Estimates for ideal, clean interfaces

Within surrogate r²SCAN+rVV10, ZrW2(100) [Fd-3m] on La(100) [Fm-3m] is found to have an ideal work of separation of 3.29 J/m².
Within surrogate r²SCAN+rVV10, Pm-3m Ti3AlN(111) on P63/mmc Zr(0001) is found to have an ideal work of separation of 4.43 J/m².
Na2HgO2(001) [I4/mmm] on ScVO4(110) [I41/amd] was studied in surrogate r²SCAN+rVV10, where its ideal work of separation equals 0.37 J/m².
Within surrogate r²SCAN+rVV10, Ta5Ge3(110) [I4/mcm] on AlInAs2(112) [P-4m2] [zincblende (110)] (remark: this method failed a lab check: work of separation) is found to have an ideal work of separation of 2.22 J/m².
Within surrogate r²SCAN+rVV10, LaNi2(111) [Fd-3m] on CdTe(111)B [F-43m] (remark: this method failed a lab check: work of separation) is found to have an ideal work of separation of 1.99 J/m².
Within surrogate r²SCAN+rVV10, Zr5Te4(100) [I4/m] on PbTiO3(110) [Pm-3m] (remark: this method failed a lab check: work of separation) is found to have an ideal work of separation of 1.25 J/m².
Sn(110) [I41/amd] on Ti3Al(10-10) [P63/mmc] was studied in surrogate r²SCAN+rVV10, where its ideal work of separation equals 2.92 J/m².
Within surrogate r²SCAN+rVV10, TaN(100) [Fm-3m] on NdS(100) [Fm-3m] is found to have an ideal work of separation of 1.25 J/m².
Within surrogate r²SCAN+rVV10, P63/mmc Os(0001) on R3m BaTiO3(11-20) (remark: this method failed a lab check: work of separation) is found to have an ideal work of separation of 1.34 J/m².
I41md NbP(001) on Fm-3m HfC(100) was studied in surrogate r²SCAN+rVV10, where its ideal work of separation equals 5.12 J/m².
NbAs(103) [I41md] on Pt2Si(101) [I4/mmm] was studied in surrogate r²SCAN+rVV10, where its ideal work of separation equals 2.07 J/m².
Within surrogate r²SCAN+rVV10, IrSi(101) [Pnma] on GeO2(110) [P42/mnm] (remark: this method failed a lab check: work of separation) is found to have an ideal work of separation of 1.24 J/m².
Within surrogate r²SCAN+rVV10, CoGe(001) [C2/m] on Co2AlSi2(01-11) [P-3m1] is found to have an ideal work of separation of 4.24 J/m².
Within surrogate r²SCAN+rVV10, CdSe(11-20) [P63mc] on GdTaO4(010) [P2/c] is found to have an ideal work of separation of 0.59 J/m².
Within surrogate r²SCAN+rVV10, ThNi2(10-10) [P6/mmm] on SrCuAs(11-20) [P63/mmc] (remark: this method failed a lab check: work of separation) is found to have an ideal work of separation of 2.46 J/m².
SiGe(110) [F-43m] on ErAuSn(110) [F-43m] was studied in surrogate r²SCAN+rVV10, where its ideal work of separation equals 2.13 J/m².
Ti5Se4(110) [I4/m] on TiS2(0001) [P-3m1] was studied in surrogate r²SCAN+rVV10 (remark: this method failed a lab check: work of separation), where its ideal work of separation equals 0.94 J/m².
Within surrogate r²SCAN+rVV10, NbN(10-11) [P-6m2] on CdF2(111) [Fm-3m] (remark: this method failed a lab check: work of separation) is found to have an ideal work of separation of 2.27 J/m².
Within surrogate r²SCAN+rVV10, Ni3Sn4(100) [C2/m] on LaAlO3(01-12) [R-3c] (remark: this method failed a lab check: work of separation) is found to have an ideal work of separation of 1.68 J/m².
Po(100) [Pm-3m] on NbAs(001) [I41md] was studied in surrogate r²SCAN+rVV10, where its ideal work of separation equals 2.92 J/m².
Within surrogate r²SCAN+rVV10, Pd(111) [Fm-3m] on Ba2HfS4(110) [I4/mmm] (remark: this method failed a lab check: work of separation) is found to have an ideal work of separation of 1.69 J/m².
Fm-3m Al(100) on Fm-3m Rh(100) was studied in surrogate r²SCAN+rVV10, where its ideal work of separation equals 5.74 J/m².
Within surrogate r²SCAN+rVV10, Pm-3m ZrRh3(111) on Fd-3m Ge(100) (remark: this method failed a lab check: work of separation) is found to have an ideal work of separation of 3.01 J/m².
Within surrogate r²SCAN+rVV10, Ta3B2(100) [P4/mbm] on Sc3InN(110) [Pm-3m] is found to have an ideal work of separation of 3.35 J/m².